TaC(100) on YCuS2(001) by ML-r2SCAN+rVV10 with HSE06 band edges (remark: this method failed a lab check) -> electron barrier 0.6 eV